These calculated values have been blurred a little, so none is exact

Compound, Symmetry, System, Theory, Remark, Result
hexagonal boron nitride, -, Mg at the B position neighboring antisite N on the B sublattice, approximate HSE06, -, E_bind for Mg_B⁻¹ + N_B⁺¹ ⇌ (Mg_B–N_B)⁰ (positive means attraction) 1.94 eV
HfSiO4, I41/amd, N on O's site next to Ti on Hf's site, approximate HSE06, N_O–Ti_Hf(+5) may not be converged; the host may rearrange around N_O–Ti_Hf(+5); N_O(+5) may not be converged; the host may rearrange around N_O(+5), E_bind for N_O⁺⁵ + Ti_Hf⁰ ⇌ (N_O–Ti_Hf)⁺⁵ (positive means attraction) 0.34 eV
bixbyite indium oxide, "Ia3̄, #206", Mg at the In position neighboring interstitial F, approximate HSE06, Mg_In–F_i can rearrange into a lower defect; F_i can rearrange into a lower defect, E_bind for Fermi level at the conduction band minimum (positive means attraction) -0.49 eV
silicon (Si), -, substitutional Ge neighboring a Si self-interstitial, approximate HSE06, -, E_bind for Ge_Si⁰ + Siᵢ⁺² ⇌ (Ge_Si–Siᵢ)⁺² (positive means attraction) -0.08 eV
cuprite (cuprous oxide), -, Mg at the Cu position neighboring interstitial H, approximate HSE06, the host may rearrange around Mg_Cu–H_i(+1), E_bind for Mg_Cu⁺¹ + Hᵢ⁰ ⇌ (Mg_Cu–Hᵢ)⁺¹ (positive means attraction) 0.69 eV
monoclinic HfO2, P21/c, Al on Hf's site next to interstitial Li, approximate HSE06, -, E_bind for Al_Hf⁻¹ + Liᵢ⁺¹ ⇌ (Al_Hf–Liᵢ)⁰ (positive means attraction) 1.15 eV
monoclinic zirconia, -, vacant Zr site neighboring interstitial H, approximate HSE06, the host may rearrange around v_Zr–H_i(0); the host may rearrange around v_Zr(-1); v_Zr can rearrange into a lower defect, E_bind for Va_Zr⁻¹ + Hᵢ⁺¹ ⇌ (Va_Zr–Hᵢ)⁰ (positive means attraction) 1.45 eV
zinc-blende Si₀.₅Ge₀.₅, -, "Sn at the Ge position neighboring interstitial H, an ordered alloy", approximate HSE06, Sn_Ge(0) can rearrange into a lower defect, E_bind for Sn_Ge⁰ + Hᵢ⁻¹ ⇌ (Sn_Ge–Hᵢ)⁻¹ (positive means attraction) 0.03 eV
α-Al2O3, R-3c, C on Al's site next to Si on Al's site, approximate HSE06, C_Al–Si_Al(-4) can rearrange into a lower defect; C_Al–Si_Al(-4) has rearranged away from the named sites; the host may rearrange around C_Al–Si_Al(-4); C_Al–Si_Al(-4) may not be converged; the host may rearrange around C_Al(-3); some electrons of Si_Al(-3) may be the host's own, E_bind for Fermi level at the conduction band minimum (positive means attraction) 2.5 eV
tetragonal strontium titanate, "I4/mcm, #140", Nb at the Ti position neighboring a vacant O site, approximate HSE06, "sensitive to the host's soft mode; the perfect host can distort, which the reference lacks", E_bind for neutral pair from neutral constituents (positive means attraction) -0.04 eV
alpha-quartz silica, -, N at the O position neighboring S at the O position, approximate HSE06, the host may rearrange around N_O–S_O(+3); N_O–S_O(+3) may not be converged; S_O(+2) may not be converged; the host may rearrange around S_O(+2), E_bind for N_O⁺¹ + S_O⁺² ⇌ (N_O–S_O)⁺³ (positive means attraction) 1.52 eV
4H-silicon carbide, "P6₃mc, #186", Mg at the Si position neighboring O at the C position, approximate HSE06, -, E_bind for Mg_Si⁻¹ + O_C⁺² ⇌ (Mg_Si–O_C)⁺¹ (positive means attraction) 3.04 eV